ML-HSE06 hybrid DFT predicts that H vacancy in AcCuSbH (space group P3m1) (remark: further charges may be stable) has a charge-state transition level (0/+) referenced to the VBM of 0.34 eV.
ML-r²SCAN with HSE06 band edges predicts that a substitutional fluorine impurity at the oxygen site (F_O) in SnHf2O6 (tin hafnium oxide) (space group C2/m) (remark: further charges may be stable) has a charge-state transition level (0/+) referenced to the VBM of 4.10 eV.
ML-HSE06 hybrid DFT predicts that a substitutional cerium impurity at the magnesium site (Ce_Mg) in MgTiO3 (magnesium titanium oxide) (space group R-3) (remark: further charges may be stable) has a charge-state transition level (0/+) referenced to the VBM of 4.74 eV.
ML-r²SCAN with HSE06 band edges predicts that interstitial H in Ge(SeO3)2 (space group P21/c) (remark: further charges may be stable) has a charge-state transition level (0/+) referenced to the VBM of 3.30 eV.
ML-r²SCAN+rVV10 with HSE06 band edges predicts that a native strontium interstitial (Sr_i) in SrCa2P2 (strontium calcium phosphide) (space group P-3m1) (remark: further charges may be stable) has a charge-state transition level (0/+) referenced to the VBM of 2.30 eV.
ML-r²SCAN with HSE06 band edges predicts that Pr on Ra's site in Ra2Nb2O7 (space group C2/m) (remark: further charges may be stable; 4f levels left out) has a charge-state transition level (0/+) referenced to the VBM of 4.73 eV.
ML-HSE06 hybrid DFT predicts that a substitutional iodine impurity at the oxygen site (I_O) in Mg2GeO4 (space group Pnma) (remark: further charges may be stable) has a charge-state transition level (0/+) referenced to the VBM of 4.37 eV.
ML-r²SCAN with HSE06 band edges predicts that N on O's site in TlLiCO2 (space group Pnna) (remark: further charges may be stable) has a charge-state transition level (0/+) referenced to the VBM of 0.67 eV.
ML-r²SCAN with HSE06 band edges predicts that Ag on Mg's site in AgMg2AlSe4 (space group Pmn21) (remark: further charges may be stable) has a charge-state transition level (0/+) referenced to the VBM of 0.33 eV.
ML-DD-RSH-CAM gives O vacancy in LiCuCO3 (space group P21/c) (remark: further charges may be stable) a charge-state transition level (0/+) referenced to the VBM of 1.75 eV.
ML-DD-RSH-CAM gives Y on Na's site in Na3BP2 (space group P21/c) (remark: further charges may be stable) a charge-state transition level (0/+) referenced to the VBM of 2.19 eV.
ML-HSE06 hybrid DFT predicts that a substitutional zirconium impurity at the erbium site (Zr_Er) in BaEr2Te4 (barium erbium telluride) (space group Pnma) (remark: further charges may be stable; 4f levels left out) has a charge-state transition level (0/+) referenced to the VBM of 1.01 eV.